Surrogate-model predictions

When the FeB-structured ZrSi(111)–CuZn(110) interface is calculated with surrogate r2SCAN+rVV10 (remark: this method has passed no lab check, and failed one on pairs that react), the work of separation is 2.7 J/m².
We ran surrogate r2SCAN+rVV10 on a PaAs2(001)/Ca4As2O(001) stack (remark: this method failed a lab check: work of separation) and found that its work of separation is 0.6 J/m².
When a WSi2(001)/NiAl(110) stack is calculated with surrogate r2SCAN+rVV10, the work of separation is 3 J/m².
We ran surrogate r2SCAN+rVV10 on the rock salt-structured TiN(001)–Y(0001) interface (remark: this method has passed no lab check, and failed one on pairs that react) and found that its work of separation is 2.2 J/m².